Surrogate-model predictions

m-HfO2, Li_Hf-Si_Hf pair by ML-estimated hybrid DFT (HSE06) (remark: shallow levels aren't counted) => (−1/−3) defect level below the bottom of the conduction band 3.82 eV
zinc-blende GaP, Mn_Ga-Se_P pair by ML-estimated hybrid DFT (HSE06) => binding energy Eb for neutral defects (positive = bound) 2.38 eV